junction between Mg0.625Zn0.375S and Mg0.9375Zn0.0625S, pseudomorphic on Zn0.125Mg0.875S(110)
functional: ML-HSE06+SOC
remark: this method failed a lab check
hole barrier from Zn0.375Mg0.625S into Zn0.0625Mg0.9375S: 0.35 eV

In0.9375Ga0.0625As/Si0.125Ge0.75Sn0.125 on GaAs(001)
functional: ML-HSE06+SOC
remark: this method failed a lab check
hole barrier from In0.9375Ga0.0625As into Si0.125Ge0.75Sn0.125: -0.37 eV

junction between Hg0.1875Zn0.8125S0.375Te0.625 and InSb0.1875P0.8125, pseudomorphic on InP(001)
functional: ML-HSE06+SOC
remark: this method failed a lab check
hole barrier from Hg0.1875Zn0.8125S0.375Te0.625 into InP0.8125Sb0.1875: -0.19 eV

junction between GaSb0.8125As0.1875 and In0.25Al0.0625Ga0.6875As, pseudomorphic on AlAs0.9375P0.0625(001)
functional: ML-HSE06+SOC
remark: this method failed a lab check
hole barrier from GaAs0.1875Sb0.8125 into In0.25Al0.0625Ga0.6875As: 0.91 eV

junction between InP0.25As0.75 and GaSb, pseudomorphic on In0.75Al0.25As(001)
functional: ML-HSE06+SOC
remark: this method failed a lab check
hole barrier from InAs0.75P0.25 into GaSb: -0.76 eV

In0.875Ga0.125P/In0.3125Ga0.6875As on InP(001)
functional: ML-HSE06+SOC
remark: this method failed a lab check
hole barrier from In0.875Ga0.125P into In0.3125Ga0.6875As: -0.47 eV

junction between Mg0.8125Cd0.1875S and AlAs, pseudomorphic on GaAs(001)
functional: ML-HSE06+SOC
remark: this method failed a lab check
hole barrier from Cd0.1875Mg0.8125S into AlAs: -1.92 eV

GaSb/Zn0.0625Cd0.5625Mg0.375S0.375Te0.625 on ZnTe(001)
functional: ML-HSE06+SOC
remark: this method failed a lab check
hole barrier from GaSb into Zn0.0625Cd0.5625Mg0.375S0.375Te0.625: 1.15 eV